Provenance: each value below was estimated by a machine-learned model emulating the named method, and none was calculated or measured. Some random noise has been added.

The entry for the defect in Ge (Fd-3m) made by adding Au at an interstitial site to the SV complex records the ML-predicted HSE06 attachment energy (one extra neutral interstitial joining a neutral cluster, positive if bound) as about 4.2 eV.
For the association energy (energy released on pairing, with all species neutral) for the Nb_Si substitutional defect and Au occupying one Ge site in adjacent positions in the SiGe lattice, the ML-predicted HSE06 value is about 1.35 eV.
If you need the neutral-state binding energy for an extra C atom between lattice sites next to Cr on the Ge sublattice in SiGe, ordered as zinc blende (the real alloy is random), ML-predicted HSE06 gives 3.2 eV.
Next is one Fe atom in an interstitial position trapped by a complex of one vacancy and four Ga on adjoining lattice sites in germanium, where ML-predicted HSE06 puts the interstitial binding energy (relative to the existing neutral cluster and a distant neutral interstitial, positive if bound) at 2.5 eV.
Our ML-predicted HSE06 estimate of the pair binding energy (energy of the isolated neutral defects minus that of the neutral pair) for germanium with Cl at an interstitial site sitting right next to O on the Ge sublattice is 2.7 eV.
Evaluating the neutral binding energy (referenced to the two isolated neutral defects, positive if pairing is favoured) for a defect pair in SiGe (F-43m) with Cu on the Si sublattice next to Cr substituting for Si with ML-predicted HSE06 gives 0.5 eV.
Property: neutral-state binding energy; system: substitutional Cr and the Nb-on-Si substitution side by side in Si; ML-predicted HSE06 value: 2.5 eV.
Our ML-predicted HSE06 estimate of the pair binding energy for a single Pd atom replacing Ge as a nearest neighbour of Sr on the Si sublattice in SiGe, ordered as zinc blende (the real alloy is random) (remark: all defects neutral) is 2.13 eV.
As for substitutional Y on the Ge site with a single Zn atom replacing Ge as its nearest neighbour in Ge, the neutral-state binding energy with ML-predicted HSE06 comes out at 1.0 eV.
Within the ML-predicted HSE06 approximation, the pair stabilization energy (energy saved by combining two neutral defects into a neutral complex) for the first-neighbour pair formed by the As_Si substitutional defect and Be occupying one Ge site in SiGe takes the value 1.4 eV.
ML-predicted HSE06 predicts the pairwise binding energy for the nearest-neighbour configuration of an interstitial Fe atom and Mo at a site normally held by Si in Si (Fd-3m) (remark: all defects neutral) to be about 2.2 eV.
System: an interstitial Mn atom attached to a single Si2V defect in Ge (Fd-3m); functional: ML-predicted HSE06; trapping energy (energy released when the neutral cluster binds one more neutral interstitial): 4.81 eV.
For one Pd atom in an interstitial position attached to a vacancy whose nearest neighbours include three Te in silicon, the ML-predicted HSE06 attachment energy (one extra neutral interstitial joining a neutral cluster, positive if bound) is 1.2 eV.
For substitutional Ag in the first coordination shell of one Hf atom in an interstitial position in silicon, the neutral-state binding energy expected from ML-predicted HSE06 is 2.5 eV.
Going by ML-predicted HSE06, the pair dissociation energy (energy needed to split the neutral pair into isolated neutral defects) for an extra Pt atom between lattice sites and interstitial vanadium on neighbouring sites in Si (Fd-3m) should be 0.80 eV.
ML-predicted HSE06 predicts the neutral-pair binding energy for a complex of C on the Si sublattice and the H_i defect at nearest-neighbour separation in SiGe, ordered as zinc blende (the real alloy is random) to be about 2.0 eV.
We report the ML-predicted HSE06 trap binding energy (last interstitial only, all species neutral, positive if trapped) for the W interstitial bound to a vacancy whose nearest neighbours include one In in Si (Fd-3m) as 2.59 eV.
The ML-predicted HSE06 number for the trap binding energy (last interstitial only, all species neutral, positive if trapped) of silicon containing the Ti_i defect attached to a monovacancy with one Bi substituted in its first shell is 2.7 eV.
